Estimated by a model fitted to DFT

{"compound": "zinc-blende GaP", "space_group": "F-43m", "system": "F on P's site next to Zn on Ga's site", "method": "estimated HSE06 hybrid DFT", "Eb for F_{P}^{0} + Zn_{Ga}^{-} ⇌ (F_{P}–Zn_{Ga})^{-} (positive means attraction) [eV]": 0.45}
{"compound": "HfO2", "space_group": "Pca21", "system": "pair made of a vacant hafnium site and a vanadium interstitial", "method": "surrogate HSE06 hybrid DFT", "Eb for Va_{Hf}^{2-} + vanadium_{i}^{3+} ⇌ (Va_{Hf}–vanadium_{i})^{+} (positive means attraction) [eV]": 4.13}
{"compound": "corundum (Al2O3)", "system": "beryllium–nickel defect pair (Be_{Al}–Ni_{Al})", "method": "surrogate HSE06 hybrid DFT", "Eb for Be_{Al}^{0} + Ni_{Al}^{0} ⇌ (Be_{Al}–Ni_{Al})^{0} (positive means attraction) [eV]": 0.81}
{"compound": "wurtzite ZnO", "space_group": "P63mc", "system": "F on O's site next to interstitial Zn", "method": "ML-HSE06 hybrid DFT", "Eb for EF = Ev + Eg/2 (positive means attraction) [eV]": -1.17}
{"compound": "Si-I", "system": "hafnium–chromium defect pair (Hf_{Si}–Cr_{i})", "method": "estimated HSE06 hybrid DFT", "Eb for Hf_{Si}^{0} + Cr_{i}^{+} ⇌ (Hf_{Si}–Cr_{i})^{+} (positive means attraction) [eV]": 0.31}
{"compound": "hexagonal La2O3", "system": "tellurium–lithium defect pair (Te_{O}–Li_{i})", "method": "ML-estimated HSE06 hybrid DFT", "Eb for neutral pair from neutral constituents (positive means attraction) [eV]": 0.36}
{"compound": "Ge-I", "system": "beryllium–indium defect pair (Be_{Ge}–In_{Ge})", "method": "ML-predicted HSE06 hybrid DFT", "Eb for n-type limit, EF = Ec (positive means attraction) [eV]": -0.71}
{"compound": "beta-Si3N4", "system": "niobium–zirconium defect pair (Nb_{Si}–Zr_{Si})", "method": "surrogate HSE06 hybrid DFT", "Eb for Nb_{Si}^{+} + Zr_{Si}^{0} ⇌ (Nb_{Si}–Zr_{Si})^{+} (positive means attraction) [eV]": 0.22}